Properties predicted by machine learning (not first-principles results).

YIF8 [I-4m2] was studied in ML-r2SCAN+rVV10, where its CBM effective mass equals 2.22 m0.
Within ML-r2SCAN+rVV10 with HSE06 band edges, Pb(111) on a SnO2(101) substrate is found to have a φBn of -0.24 eV.
Within ML-HSE06+SOC, the junction between Al0.3125Ga0.6875Sb and In0.5625Ga0.4375As0.8125Sb0.1875, strained to InAs (001) (remark: this method failed a lab check) is found to have a band offset VBM(first layer) − VBM(second layer) of 0.23 eV.
Ba12Sr6Pa3Ir11S36O12 [P1] was studied in ML-r2SCAN, where its CBM effective mass equals 10.5 m0.
Hf7Sc7Mn14In6Ga7 [Pmmm] was studied in ML-r2SCAN, where its E_form equals -0.33 eV per atom.
Within an ML model of a dielectric-dependent hybrid+SOC, the junction between K0.5Ag0.5NbO3 and La0.5Y0.5ScO3, strained to PrScO3 (001) (remark: this method failed a lab check) is found to have a band offset CBM(second layer) − CBM(first layer) of 3.13 eV.
Ba3SrTe4O16 [P21/c] was studied in ML-r2SCAN, where its ε_elec from r2SCAN equals 3.36.
Be deposited on α-Ga2O3(0001) was studied in ML-r2SCAN, where its interface energy equals -4.29 J/m².
BaTi3Nb4O17 [Cmcm] was studied in ML-r2SCAN, where its CBM effective mass equals 1.22 m0.
Within ML-r2SCAN, a neutral missing O atom (V(O)) in Sr4AlNbO8 [Cmmm] (O-rich) is found to have a defect formation energy of 6.34 eV.
Within ML-r2SCAN+rVV10, the (100) surface of W11Al4 [P42/mnm] is found to have a WF of 4.60 eV.
Ca4Ti2P3N9 [R-3m] was studied in ML-r2SCAN, where its bulk modulus K equals 154 GPa.
cubic AlAs(100) deposited on spinel ZnCr2O4(100) was studied in ML-r2SCAN+rVV10 (remark: this method failed a lab check), where its interface separation energy equals 3.06 J/m².
Within ML-r2SCAN, BaTb2ZrNiHgO8 [P-1] (remark: without LO-TO splitting) is found to have a highest phonon wavenumber at q = 0 (without LO–TO splitting) of 680 cm-1.
Within ML-r2SCAN+rVV10 with HSE06 band edges, TiN(001) on Y2Si2O7(111) (thortveitite structure) is found to have a φBn of 1.56 eV.
Within ML-r2SCAN, Ta86P14 glass (remark: a learned potential made the glass; the modulus is about 15% above a fully relaxed glass's) is found to have a Young's modulus of 171 GPa.
Within ML-r2SCAN+rVV10 with HSE06 band edges, Os(0001) on a B2O3(01−11) substrate is found to have a φBn of 3.66 eV.
Within ML-r2SCAN+rVV10 with HSE06 band edges, cubic Fe(110) deposited on monoclinic YTaO4(001), fit 2 (remark: this method failed a lab check) is found to have a φBn of 1.39 eV.
Sr2BeBi2 [Ibam] was studied in ML-r2SCAN+rVV10, where its hole effective mass mh* equals 0.274 m0.
Within ML-r2SCAN, MnV2Rh3C [Fd-3m] is found to have a bulk modulus K of 224 GPa.
Within ML-r2SCAN, Ba5B4O10F2 [C2/c] is found to have a CBM effective mass of 0.77 m0.
Within ML-r2SCAN+rVV10 with HSE06 band edges, RuAl(110) on a SrHfO3(001) substrate is found to have a φBn of 2.07 eV.
Within ML-r2SCAN+rVV10, Zn21Cd16Sn3Se24S16 [Cmc21] is found to have a hole effective mass mh* of 1.33 m0.
NbCrN deposited on α-Ga2O3(11-20) was studied in ML-r2SCAN with HSE06 band edges (remark: this method failed a lab check), where its φBn equals 0.42 eV.